Mg2ZrCoAg4 (Fm-3m) / ML-DFT (r2SCAN) / reflectance (λ = 550 nm) 57.0 %
Mg₄InSn₃ (Pmm2) / ML-DFT (r2SCAN) / solar absorptance at zero transmittance 34.5 %